Estimated by a model fitted to DFT

film of CsCl-type ErMg(100) on cubic RbCl(100)
functional: ML-r2SCAN+rVV10
remark: this method failed a lab check: work of separation
separation work: 0.35 J/m^2

R32 Ni3Se2(10-11) on Pn-3m Cu2O(110)
functional: ML-r2SCAN+rVV10
remark: this method failed a lab check: work of separation
separation work: 1.37 J/m^2

film of hexagonal TaSi₂(10-10) on hexagonal Hf(0001)
functional: ML-r2SCAN+rVV10
separation work: 4.22 J/m^2

film of CuAu-I-type MnPt(110) on rhombohedral RbYS₂(10-14)
functional: ML-r2SCAN+rVV10
remark: this method failed a lab check: work of separation
separation work: 1.17 J/m^2

P6/mmm LaGa2(0001) on Fm-3m LiBr(110)
functional: ML-r2SCAN+rVV10
remark: this method failed a lab check: work of separation
separation work: 0.78 J/m^2

Cmcm SrSn(111) on P63/mmc Dy(10-10)
functional: ML-r2SCAN+rVV10
separation work: 1.37 J/m^2

film of hexagonal PtSn(10-10) on fcc Cu(100)
functional: ML-r2SCAN+rVV10
separation work: 2.17 J/m^2

film of tetragonal Sr₂ZnN₂(001) on tetragonal CaMoO₄(001)
functional: ML-r2SCAN+rVV10
separation work: 0.88 J/m^2

film of tetragonal NbP(001) on TiO₂(100) (P4₂/mnm)
functional: ML-r2SCAN+rVV10
remark: this method failed a lab check: work of separation
separation work: 2.22 J/m^2

Pm-3m HfRu(110) on Fddd BaAu2P4(001)
functional: ML-r2SCAN+rVV10
remark: this method failed a lab check: work of separation
separation work: 3.18 J/m^2

R32 Ni3S2(10-11) on Cmcm NbB(010)
functional: ML-r2SCAN+rVV10
separation work: 3.47 J/m^2

film of hexagonal LiO(0001) on chalcopyrite MgGeAs₂(100)
functional: ML-r2SCAN+rVV10
separation work: 1.1 J/m^2

film of tetragonal SrGa₄(112) on cubic YZn(100)
functional: ML-r2SCAN+rVV10
separation work: 2.06 J/m^2

film of tetragonal TiAl₃(001) on scheelite-type SrZnF₄(101)
functional: ML-r2SCAN+rVV10
remark: this method failed a lab check: work of separation
separation work: 1.54 J/m^2

film of hexagonal LaCu₂(10-10) on body-centered cubic Ta(100)
functional: ML-r2SCAN+rVV10
separation work: 3.87 J/m^2

film of cubic GaP(100) on tetragonal BaWO₄(001)
functional: ML-r2SCAN+rVV10
separation work: 0.77 J/m^2